Properties predicted by machine learning (not simulated directly):

Crystal; Space group; System; Method; Remark; Result
Ag2RhY3; Cmmm; paired Ag-on-Y and Y-on-Ag antisites, charge: 0; ML-r2SCAN meta-GGA; -; E_f (close antisite pair) 1.51 eV
In(101)/PtCoO2(11−20) (delafossite structure); -; -; ML-r2SCAN+rVV10; this method failed a lab check; separation work 1.97 J m-2
K2InPuCl6; P2; at 300 K; ML-r2SCAN+U+rVV10; -; κL (isotopically pure) 0.41 W/m-K
CdSe; C2/c; neutral Va_Cd, Cd-rich conditions; ML-r2SCAN+rVV10; -; formation enthalpy 3.06 eV
ordered Sr0.5Ba0.5F2; P-62c; -; ML-r2SCAN+U; -; effective mass of holes 7.5 m_0
amorphous SiO2/HfO2 interface modified by an oxide layer of 50 at.% B and 50 at.% Bi on a cation basis; -; -; ML-r2SCAN meta-GGA; "a learned potential made the glass; this method failed a lab check; the HfO2 is largely crystalline"; Vt shift -0.603 V
Ir2SrAs2; P3221; -; ML-r2SCAN and r2SCAN+rVV10; -; static dielectric constant 44.3
Zn17Pr2; R-3m; -; ML-r2SCAN meta-GGA; -; intraband plasma frequency 4.11 eV
bilayer AlS; -; -; ML-r2SCAN+rVV10; this method failed a lab check; work of adhesion (Wad) 0.225 J m-2
PaNiKS3; Cmcm; temperature: 300; ML-r2SCAN+rVV10; -; r2SCAN-BTE orientationally averaged lattice thermal conductivity at 300 K in the isotopically pure limit 2.53 W/m-K
AlZnPd; I4mm; (100) face; ML-r2SCAN meta-GGA; -; surface energy σ 1.23 J m-2
Ti7Ta8CrC16; P-1; -; ML-DFT (PBEsol); -; incompressibility 303 GPa